Values estimated by a neural network for possibly hypothetical materials:

[ML-r2SCAN with HSE06 band edges] RhTe2 contact on 4H-SiC(0001) (remark: this method failed a lab check): electron injection barrier = 1.20 eV
[ML-r2SCAN with HSE06 band edges] Ti2N contact on ZnO(10-10) (remark: this method failed a lab check): electron injection barrier = -0.11 eV
[ML-r2SCAN with HSE06 band edges] CaGe on AlSb(110) (remark: this method failed a lab check): electron injection barrier = 0.76 eV
[ML-r2SCAN with HSE06 band edges] LaSi contact on AlGaN2(0001) (remark: this method failed a lab check): electron injection barrier = 0.63 eV
[ML-r2SCAN with HSE06 band edges] RhAs contact on AlN(0001) (remark: this method failed a lab check): electron injection barrier = 2.35 eV
[ML-r2SCAN with HSE06 band edges] YC2 on β-Ga2O3(001) (remark: this method failed a lab check): electron injection barrier = -0.03 eV
[ML-r2SCAN with HSE06 band edges] TaMoN contact on ZnO(10-10) (remark: this method failed a lab check): electron injection barrier = -0.15 eV
[ML-r2SCAN with HSE06 band edges] V5Si3 contact on AlGaN2(10-10) (remark: this method failed a lab check): electron injection barrier = 1.66 eV
[ML-r2SCAN with HSE06 band edges] WSi2 contact on Ge(111) (remark: this method failed a lab check): electron injection barrier = 0.69 eV
[ML-r2SCAN with HSE06 band edges] LaPd3 contact on InAs(100) (remark: this method failed a lab check): electron injection barrier = -0.54 eV
[ML-r2SCAN with HSE06 band edges] ScRu on GaN(10-10) (remark: this method failed a lab check): electron injection barrier = 0.83 eV
[ML-r2SCAN with HSE06 band edges] CaSn3 contact on 4H-SiC(000-1) (remark: this method failed a lab check): electron injection barrier = 2.55 eV